Surrogate-model predictions

* Cmc21 SrBi2Ta2O9(100) on I41/a SrMoO4(001): surrogate r²SCAN+rVV10 work of separation W_sep 1.2 J/m2
* zirconium(0001)/nickel disilicide (111) stack: surrogate r²SCAN+rVV10 (remark: this method has passed no lab check, and failed one on pairs that react) work of separation W_sep 3.7 J/m2
* aluminum diboride (0001) (P6/mmm) on an yttrium disilicide (11-20) (P6/mmm) substrate: surrogate r²SCAN+rVV10 work of separation W_sep 1.8 J/m2
* bismuth ferrite (11-20) (R3c) on a calcium stannate (10-14) (R-3) substrate: surrogate r²SCAN+rVV10 work of separation W_sep 1.9 J/m2
* P4/nmm LaOBr(001) on Fm-3m LiF(100): surrogate r²SCAN+rVV10 work of separation W_sep 0.2 J/m2
* copper germanide (001) (Pmmn) on a CoSn(10-10) (P6/mmm) substrate: surrogate r²SCAN+rVV10 work of separation W_sep 3 J/m2
* P6/mmm YSi2(10-11) on Pnma MoO3(100): surrogate r²SCAN+rVV10 (remark: this method failed a lab check: work of separation) work of separation W_sep 1.6 J/m2
* niobium phosphide (001) (I41md) on a Mo3Al2C(100) (P4132) substrate: surrogate r²SCAN+rVV10 work of separation W_sep 4.4 J/m2
* ruthenium(0001) (P63/mmc) on a HgIn(11-20) (R-3m) substrate: surrogate r²SCAN+rVV10 work of separation W_sep 2.4 J/m2
* zirconium carbide (100) (Fm-3m) on a strontium titanate (100) (Pm-3m) substrate: surrogate r²SCAN+rVV10 (remark: this method failed a lab check: work of separation) work of separation W_sep 1.6 J/m2
* R-3m NaYS2(0001) on Pmmm KAuO2(001): surrogate r²SCAN+rVV10 work of separation W_sep 0.9 J/m2
* LaNi2(111) (Fd-3m) on a LiGa(111) (Fd-3m) substrate: surrogate r²SCAN+rVV10 work of separation W_sep 1.8 J/m2
* Pt2Si3(0001) (P63/mmc) on a NaErS2(0001) (R-3m) substrate: surrogate r²SCAN+rVV10 (remark: this method failed a lab check: work of separation) work of separation W_sep 1 J/m2
* SrNbO3(101) (Pnma) on a potassium magnesium hydride (100) (Pm-3m) substrate: surrogate r²SCAN+rVV10 (remark: this method failed a lab check: work of separation) work of separation W_sep 1.1 J/m2
* tantalum digermanide (10-10) (P6222) on a Co2MnSi(110) (Fm-3m) substrate: surrogate r²SCAN+rVV10 work of separation W_sep 3.3 J/m2
* I4/mmm TiGa3(112) on P63/mmc Ti2InN(0001): surrogate r²SCAN+rVV10 work of separation W_sep 3.9 J/m2
* P4/mmm FePt(001) on Fm-3m Na2O(111): surrogate r²SCAN+rVV10 (remark: this method failed a lab check: work of separation) work of separation W_sep 0.6 J/m2
* pentatungsten trisilicide (101) (I4/mcm) on an iron(110) (Im-3m) substrate: surrogate r²SCAN+rVV10 work of separation W_sep 4.8 J/m2
* dinickel germanide (101) (Pnma) on a palladium(100) (Fm-3m) substrate: surrogate r²SCAN+rVV10 work of separation W_sep 3.7 J/m2
* HfRu(100) (Pm-3m) on a CaPtO3(011) (Cmcm) substrate: surrogate r²SCAN+rVV10 (remark: this method failed a lab check: work of separation) work of separation W_sep 6.4 J/m2
* P-4m2 Si3Ge(110) [diamond structure (100)] on P63mc ZnO(11-20): surrogate r²SCAN+rVV10 work of separation W_sep 1.9 J/m2
* P-62m TaN(11-20) on P4/mmm TiAl(001): surrogate r²SCAN+rVV10 work of separation W_sep 5.6 J/m2
* tantalum disulfide (0001) (P63/mmc) on a V3B2(201) (P4/mbm) substrate: surrogate r²SCAN+rVV10 work of separation W_sep 2.2 J/m2
* tantalum(110) (Im-3m) on a magnesium selenide (100) (Fm-3m) substrate: surrogate r²SCAN+rVV10 (remark: this method failed a lab check: work of separation) work of separation W_sep 1.7 J/m2
* manganese antimonide (10-10) (P63/mmc) on a palladium diarsenide (100) (Pa-3) substrate: surrogate r²SCAN+rVV10 work of separation W_sep 1.5 J/m2
* zinc telluride (110) (F-43m) on a barium bismuthate (10-1) (C2/m) substrate: surrogate r²SCAN+rVV10 work of separation W_sep 1 J/m2
* titanium aluminum carbide 312 (0001) (P63/mmc) on a dihafnium silicide (211) (I4/mcm) substrate: surrogate r²SCAN+rVV10 work of separation W_sep 4 J/m2
* trivanadium silicide (110) (Pm-3n) on a magnesium germanium arsenide (110) (I-42d) substrate: surrogate r²SCAN+rVV10 (remark: this method failed a lab check: work of separation) work of separation W_sep 3.6 J/m2
* Pd3Sn(110) (Pm-3m) on a nickel nitride (0001) (P6322) substrate: surrogate r²SCAN+rVV10 work of separation W_sep 3.4 J/m2
* calcium(001)/palladium silicide (10−11) stack: surrogate r²SCAN+rVV10 (remark: this method has passed no lab check, and failed one on pairs that react) work of separation W_sep 2.6 J/m2
* Pm-3m RuAl(110) on Pm-3m CoAl(110): surrogate r²SCAN+rVV10 work of separation W_sep 4.2 J/m2
* nickel(111)/B-terminated ditantalum boride (001) stack: surrogate r²SCAN+rVV10 (remark: this method has passed no lab check, and failed one on pairs that react) work of separation W_sep 4.8 J/m2